Within ML-r2SCAN+rVV10 and r2SCAN, Ba₂BiAlSe₅ (space group #36) is found to have a maximum k_t² of 0.59 %.